A machine-learned model estimated all of the following values to approximate the stated functional; they are not calculations or measurements. Some random noise has been added.

Within the ML-predicted HSE approximation, the interstitial trapping energy for the boron interstitial attached to a monovacancy with one C substituted in its first shell in diamond cubic silicon (Fd-3m) (remark: all defects neutral) takes the value 6.1 eV.
Property: film-substrate work of separation (including relaxation, with the impurity remaining on the surface where it is more stable); system: the Mg (0001)/W-ended WC (0001) (tungsten carbide structure) junction incorporating 13.7 atoms/nm² of carbon (remark: this method has passed no lab check, and failed one on pairs that react); ML-predicted r2SCAN+rVV10 value: 2.7 J m-2.
Turning to NiAl (110) in contact with Y-ended YB₂ (112̄1) (aluminium diboride structure) across an interface containing 7.7e14 atoms/cm² of nitrogen (remark: not checked against measurements), the ML-predicted r²SCAN work of separation (relaxed, with the impurity staying on whichever surface gives the lower energy) amounts to about 0.4 J m-2.
ML-predicted r²SCAN | the Na (bcc)/Si (100) heterointerface hosting copper at an interstitial site (remark: an idealized interface) | segregation energy per atom (most stable interface position minus a position inside the semiconductor) | -1.1 eV
For the Co (0001)/YOF (0001) (rhombohedral oxyfluoride structure) junction incorporating fluorine impurities at 1.1e15 cm⁻² (remark: not checked against measurements), the relaxed work of adhesion at the ML-predicted r²SCAN level of theory is 0.3 J m-2.
The association energy (energy cost of separating the pair) for neutral defects that ML-predicted HSE assigns to the lithium interstitial adjacent to the cobalt interstitial in zinc blende SiGe (ordered alloy) is 0.6 eV.
The value we adopt for the ML-predicted r²SCAN best-site segregation energy (interface minus semiconductor interior) of interstitial palladium at the boundary between Si (100) and a film of Sb (remark: an idealized interface) is -0.92 eV.
The predicted Eb (isolated defects minus complex) for neutral defects for a pair made of a niobium interstitial and a bromine-for-oxygen substitution in rutile (titanium dioxide), using ML-predicted HSE, is -0.6 eV.
ML-predicted r²SCAN puts the interfacial segregation energy (energy at the preferred interface site, taking the semiconductor interior as zero) for the bismuth-on-Si substitution at the Pd₅In₃/Si (111) interface (remark: an idealized interface) at about -1.2 eV.
Using ML-predicted HSE, we find that the overall binding energy for a monovacancy with one S and two As substituted in its first shell in diamond cubic elemental silicon (Fd-3m, No. 227) (remark: all defects neutral) is 5.60 eV.
This section concerns indium on a host lattice site at the buried interface of Rh₃Se₈-covered Si (100) (remark: an idealized interface), whose segregation energy in ML-predicted r²SCAN is about -2.1 eV.
For a system consisting of Cd on N's site next to Hf on Si's site in Si2N2O (Cmc21), the ML-predicted HSE complex binding energy (neutral pair from neutral constituents, energy cost of separating the pair) is 1.5 eV.
Turning to a hydrogen interstitial defect paired with an antimony dopant on a boron site (H_i–Sb_B) in zinc-blende BAs, the ML-predicted HSE pairing energy (neutral defects, positive means attraction) amounts to 0.3 eV.
Note that the ML-predicted r2SCAN+rVV10 relaxed work of separation (cost per unit area of detaching the film, with the impurity on the more favourable face) for CoAl (110) deposited over 6.4 atoms of manganese per square nanometre on TaN (112̄0) (ε-TaN structure) (remark: this method has passed no lab check, and failed one on pairs that react) is 3.0 J m-2.
